Machine-learning estimates for materials that may not exist:

With ML-DFT (r2SCAN), we obtain for the (114) facet of Pu<sub>6</sub>Te<sub>4</sub>AuSe<sub>4</sub> (Pmmm, #47) a surface energy of 0.53 J/m2. Calculations on the (150) surface of Y2Au3In5 (Cmc21) with ML-DFT (r2SCAN) yield a surface energy of 0.92 J/m2. With ML-DFT (r2SCAN), we obtain for the (11-23) facet of La<sub>3</sub>Rh<sub>4</sub>Hg (R-3m, #166) a surface energy of 1.00 J/m2. With ML-DFT (r2SCAN), we obtain for the (221) surface of TaNbW14 (Cmmm) a surface energy of 3.48 J/m2.